ML estimates for real and hypothetical materials

Formula & Space group & Case & Theory & Remark & Result \\
\hline
Zn2Co4Ba & I212121 & - & ML-DFT (r2SCAN) & - & formation energy per atom 0.08 eV atom⁻¹ \\
NbYCa2O6 & Pc & vacancy on the yttrium sublattice, growth conditions giving the lowest defect formation energy & ML-r2SCAN with HSE06 band edges & further charges may be stable & defect formation energy with E_F halfway between the VBM and CBM 1.26 eV \\
ordered Sr0.5Ca0.5I2 & P2/m & vacancy on the strontium sublattice & an ML model of the study of a defect (r2SCAN+rVV10, against HSE06's band edges) & further charges may be stable & mid-gap defect formation energy in the most favourable chemical-potential limit 0.86 eV \\
Sc2ThN3 & P63/mmc & (10-10) face & ML-DFT (r2SCAN) & - & E_vac − E_F 2.62 eV \\
Au4Rb5Cl & Immm & - & ML-DFT (r2SCAN) & - & formation energy per atom -0.67 eV atom⁻¹ \\
Mg3BSb3 & P63/mmc & magnesium vacancy hopping, ion charge: 2, path: the easiest & ML-r2SCAN on a learned potential's paths & - & migration energy 0.60 eV \\
Ba24Cr7O48Se & R32 & - & ML-DFT (r2SCAN) & - & K_0 54 GPa \\
GaMgF5 & C2221 & sulfur at the fluorine position & ML-r2SCAN with HSE06 band edges & further charges may be stable & ε(0/−) − E_v 5.30 eV \\
TiO5P & Cmmm & - & ML-r2SCAN+U+rVV10 & - & hole eff. mass 2.55 mₑ \\
BiPd2La & Pmmn & - & ML-DFT (r2SCAN) & - & K_0 81 GPa \\
Al5HfN5 & C2/m & pair of Hf_Al and Al_Hf antisite defects, charge: 0 & ML-DFT (r2SCAN) & - & ΔE for site exchange of a nearby atom pair -0.01 eV \\
calcium metal & Im-3m & dilute Ga impurity & ML-DFT (r2SCAN) & - & enthalpy of dissolution of the solute from its elemental form -0.30 eV \\
BeCd3Se4 & P-43m & indium at the cadmium position & an ML model of the study of a defect (r2SCAN+rVV10, against HSE06's band edges, with one trapped carrier's self-interaction removed) & further charges may be stable & mid-gap defect formation energy in the most favourable chemical-potential limit -0.31 eV \\
cuprous azide & Pa-3 & - & ML-r2SCAN, quasi-harmonic to first order & - & mean linear thermal expansion coefficient at 300 K from r2SCAN 25.2 ppm/K \\
amorphous Sb11Te50In39 & - & - & ML-r2SCAN+rVV10 & a learned potential made the glass & elastic modulus 28.5 GPa \\
Co68Si17B15 glass & - & - & ML-DFT (r2SCAN) & a learned potential made the glass & mass density 7.68 g cm⁻³ \\
ScNi2SiMg & I4mm & - & ML-hybrid DFT (HSE06) & - & estimated electronic band gap 0.00 eV \\
In3Sc4Ge & Pmm2 & (001) face & ML-DFT (r2SCAN) & - & adsorption energy of NH3 calculated with the r²SCAN functional -0.93 eV \\
MgEr on In2AsP(001) & - & - & ML-r2SCAN with HSE06 band edges & this method failed a lab check; 4f levels left out & n-type SBH -0.31 eV \\
amorphous (HfO2)0.649(Y2O3)0.264(Al2O3)0.088 & - & - & ML-r2SCAN+rVV10 & a learned potential made the glass & energy of formation ΔE_f -3.74 eV atom⁻¹ \\
PbHf0.5Ge0.5O3/K0.5Ag0.5NbO3 on KNb0.5Sb0.5O3(001) & - & - & an ML model of a dielectric-dependent hybrid + spin-orbit coupling & this method failed a lab check & E_v(PbHf0.5Ge0.5O3) - E_v(K0.5Ag0.5NbO3) 0.40 eV \\
TaP & R-3m & (0001) surface & an ML model of the study of adsorption in HSE06+D4 (starting from r2SCAN's structures) & - & ΔE_O* (HSE06+D4) -1.77 eV \\
SnCo4Mn & F-43m & - & ML-DFT (PBEsol) & - & intrinsic resistivity at 300 K 24.8 μΩ cm \\
Ir6Cu7Al2Ca6 & P63/mmc & - & ML-DFT (r2SCAN) & - & formation energy per atom -0.41 eV atom⁻¹ \\